{"formula": "RhBiSrO₆", "sg": "P-31c, No. 163", "xc": "ML-r2SCAN+U", "highest plasma frequency [eV]": 0.87}
{"formula": "In₀.₈₁₂₅Ga₀.₁₈₇₅As₀.₆₈₇₅P₀.₃₁₂₅/InGaAs (50% In) on Zn₀.₅Cd₀.₅Se(001)", "xc": "ML-HSE06+SOC", "estimated first layer's gap [eV]": 0.73}
{"formula": "WTiV2O10", "sg": "P-4m2", "xc": "ML-r2SCAN+rVV10", "elastic constant (C44) [GPa]": 27.1}
{"formula": "Ca₃Lu₃B₅O₁₅", "sg": "P6₃mc, No. 186", "xc": "ML-DFT (r2SCAN)", "birefringence": 0.023}
{"formula": "Ag₅SbTe₆", "sg": "C2/m, No. 12", "xc": "ML-DFT (r2SCAN)", "wavelength (dip in reflectance) [nm]": 548}
{"formula": "LiGa₂PtZr", "sg": "I4mm, No. 107", "xc": "ML-DFT (r2SCAN)", "states at Fermi level with spin-orbit coupling [per eV per atom]": 0.398}
{"formula": "Au₂MgGe", "sg": "Pm, No. 6", "xc": "ML-DFT (r2SCAN)", "rms Fermi velocity [×10⁵ m/s]": 9.3}
{"formula": "Ce(001) on SiO2(111) (α-cristobalite structure)", "xc": "ML-r2SCAN+rVV10", "spacing [Å]": 1.65}
{"formula": "non-crystalline B₀.₇₅W₀.₁₅Al₀.₁O₁.₇₂₅", "xc": "ML-r2SCAN+rVV10", "remark": "a learned potential made the glass", "mean bond length [Å]": 1.548}
{"formula": "NH₄BCl₄", "sg": "R3, No. 146", "xc": "ML-r2SCAN+SOC", "conduction spin splitting [meV]": 0.0}
{"formula": "Sn2GeMo6C4", "sg": "R-3c", "case": "(01-12) surface", "xc": "ML-DFT (r2SCAN)", "tensile surface stress averaged over directions [N/m]": 2.09}
{"formula": "Al₁₀C₃N₆", "sg": "R3m, No. 160", "xc": "ML-r2SCAN+SOC", "r2SCAN gap with the coupling [eV]": 0.42}
{"formula": "K3Ir3O11", "sg": "Pn-3", "xc": "ML-DFT (r2SCAN)", "volume [Å³ per atom]": 14.5}
{"formula": "Li₃SeO₃F₃", "sg": "R3, No. 146", "xc": "ML-DFT (r2SCAN)", "elastic constant (C33) [GPa]": 99}
{"formula": "PbCu₄Sr₂Ge₃", "sg": "P-4m2, No. 115", "xc": "ML-DFT (r2SCAN)", "permittivity at 633 nm (ε2)": 8.4}
{"formula": "Ir₄Si₅", "sg": "P-4c2, No. 116", "xc": "ML-hybrid DFT (HSE06)", "estimated band gap with spin-orbit coupling [eV]": 0.17}
{"formula": "Te₂Ir₄Ge₃Si", "sg": "P-4m2, No. 115", "xc": "ML-DFT (r2SCAN)", "Poisson ratio": 0.323}
{"formula": "TiK₂S₃", "sg": "C2/m, No. 12", "xc": "ML-r2SCAN+SOC", "valence spin splitting coefficient α [eV Å]": 0.0000}
{"formula": "AgHCl2", "sg": "Pnnm", "xc": "ML-DFT (r2SCAN)", "vibrational free energy (1000 K) [meV/atom]": -377}
{"formula": "Au₂Pd₅Zn₂", "sg": "C2/m, No. 12", "xc": "ML-DFT (r2SCAN)", "density [g/cm³]": 12.9}
{"formula": "Fe₂MgS₃", "sg": "P4₁2₁2, No. 92", "xc": "ML-DFT (r2SCAN)", "r2SCAN gap without the coupling [eV]": 0.93}
{"formula": "Cs3(C2O2F10)(CF6)", "sg": "P-1", "xc": "ML-r2SCAN+rVV10", "volume [Å³ per atom]": 15.7}
{"formula": "Al₂InNi₂", "sg": "P-3m1, No. 164", "xc": "ML-DFT (r2SCAN)", "elastic constant (C11) [GPa]": 224}
{"formula": "GaCo₂Y₆", "sg": "Immm, No. 71", "xc": "ML-DFT (r2SCAN)", "unscreened plasma energy of free electrons [eV]": 1.59}